# A fitted model's guesses (not calculations)

We ran ML-r²SCAN with HSE06 band edges on ErS on top of CdS(000-1) (remark: this method failed a lab check; 4f levels left out) and found that its Schottky barrier height for electrons is 0.07 eV.

When the Re<sub>5</sub>ZnSnSb<sub>2</sub>(011) surface [Cmcm] is calculated with ML-DFT-r2SCAN, the surface energy is 1.12 J m⁻².

When the (1 0 0) facet of triclinic Na₂BSeO₄F₃ [P1̄] is calculated with ML-r²SCAN+rVV10, the ionization energy is 7.65 eV.

We ran ML-DFT-PBEsol on Hf6GaCu10SiSn2 [C2/m] and found that its ρ(300 K) is 44.8 μΩ-cm.

We ran ML-DFT-r2SCAN on triclinic TlNi₂RuF₈ [P1̄] and found that its estimated E<sub>g</sub> is 0.55 eV.

When Li<sub>4</sub>ZnO<sub>3</sub> [P4<sub>1</sub>2<sub>1</sub>2] is calculated with ML-DFT-HSE06, the estimated E<sub>g</sub> is 4.91 eV.

We ran ML-DFT-HSE06 on Cr on Ga's site in GaAlP2 [I-42d] (remark: further charges may be stable) and found that its (0/−) CTL above the VBM is 1.18 eV.

When Ca<sub>16</sub>AgSi<sub>7</sub>O<sub>32</sub> [Cm] is calculated with ML-DFT-r2SCAN, the hole effective mass m<sub>p</sub>* is 11.8 mₑ.